Approximate values: calculated results with some random noise added.

The approximate hybrid DFT (HSE06) value of the binding energy (positive if bound) for neutral defects for Sr_Hf-Ta_Hf in HfZrO4 (Pc, alloy in an ordered configuration) is about 4.4 eV.
For the binding energy (positive if bound) for neutral defects for P on Si's site next to a vacancy of N in β-Si3N4 (P63/m) (remark: P_Si–v_N can rearrange into a lower defect), the approximate hybrid DFT (HSE06) value is 3.9 eV.
If approximate hybrid DFT (HSE06) is used for Mg_In-Mg_In in cubic In2O3, the resulting binding energy (positive if bound) for neutral defects is about 1.2 eV.
In the case of S_Ge-H_i in diamond-cubic Ge (Fd-3m), the binding energy (positive if bound) for neutral defects from approximate hybrid DFT (HSE06) is 1.64 eV.
Approximate hybrid DFT (HSE06) binding energy (positive if bound) for neutral defects for Si_Hf-H_i in HfZrO4 (Pc, alloy in an ordered configuration): 0.70 eV.
For O on N's site next to S on N's site in BN (F-43m), we find the approximate hybrid DFT (HSE06) binding energy (positive if bound) for neutral defects to be 1.1 eV.
The binding energy (positive if bound) for neutral defects obtained with approximate hybrid DFT (HSE06) for Al_Ge-Si_Ge in argutite (GeO2) is 0.7 eV.
Entry for Ge_Si-H_i in beta-Si3N4: approximate hybrid DFT (HSE06) binding energy (positive if bound) for neutral defects = about 0.05 eV.
With exchange and correlation described by approximate hybrid DFT (HSE06), the binding energy (positive if bound) for neutral defects for Al_Si-Pt_Si in diamond cubic Si (Fd-3m) is about 1.17 eV.
The approximate hybrid DFT (HSE06) prediction for the binding energy (positive if bound) for neutral defects of S on O's site next to Si on Hf's site in monoclinic HfO2 (P21/c) (remark: a level of S_O–Si_Hf may be missing) is about 2.0 eV.
In this work, the binding energy (positive if bound) for neutral defects for Si_Hf-Si_Hf in HfZrO4 (Pc, alloy in an ordered configuration) at the approximate hybrid DFT (HSE06) level is about 0.78 eV.
The value we adopt for the approximate hybrid DFT (HSE06) binding energy (positive if bound) for neutral defects of Be_In-Be_In in ZB InP (remark: the host may rearrange around Be_In–Be_In(0)) is 0.38 eV.
System: O on F's site next to a vacancy of F in CaF2 (Fm-3m); functional: approximate hybrid DFT (HSE06); binding energy (positive if bound) for neutral defects: 4.29 eV.
Based on approximate hybrid DFT (HSE06), the binding energy (positive if bound) for neutral defects for S on N's site next to Zr on Al's site in wurtzite AlN (P63mc) is estimated at about 1.35 eV.
Checked the approximate hybrid DFT (HSE06) binding energy (positive if bound) for neutral defects for C_Ga-Sc_Ga in hexagonal GaN and got 0.46 eV.
